Output of a DFT surrogate for materials that may not exist (not calculations):

With ML-r²SCAN+rVV10, we obtain for a barium ditelluride (101) (I4/mcm)/hafnium ditelluride (0001) (P-3m1) junction (remark: this method failed a lab check) a work of interfacial separation of 0.35 J m⁻². With ML-r²SCAN+rVV10 with HSE06 band edges, we obtain for the TiRu(110) (Pm-3m)/indium oxide (110) (Ia-3) interface (remark: this method failed a lab check) a Schottky barrier height for electrons of -0.48 eV. Calculations on rhombohedral AlW(PO4)3 (R-3) with ML-r²SCAN yield a shear modulus of 53 GPa. Calculations on the potassium selenide (110) (Fm-3m)/CuBSe2(101) (I-42d) interface with ML-r²SCAN+rVV10 with HSE06 band edges yield a valence band offset ΔEv (positive if lower in CuBSe2) of -1.04 eV. With ML-HSE, we obtain for Li at the Sr position in monoclinic Sr3B2S6 (C2/c) (remark: further charges may be stable) an E(0/-1) - E_VBM of 0.53 eV. With ML-r²SCAN, we obtain for tetragonal Ti5MnGa2 (I4/mmm) a plasma frequency ωp of 2.57 eV. With ML-GGA-PBEsol, we obtain for monoclinic LaFe2O4 (P21/m) a ΔEf of -2.09 eV/atom. Calculations on InP/In0.1875Al0.5Ga0.3125P0.1875Sb0.8125 on Zn0.625Cd0.375Se(001) with ML-HSE06 with spin–orbit coupling (remark: this method failed a lab check) yield a valence band offset ΔEv (positive if lower in In0.1875Al0.5Ga0.3125P0.1875Sb0.8125) of -1.02 eV.